Estimated by a model fitted to DFT

the LaZn(110)/yttrium dititanate (110) interface was studied in estimated r²SCAN+rVV10 (remark: this method failed a lab check: work of separation), where its work of separation equals 1.7 J/m².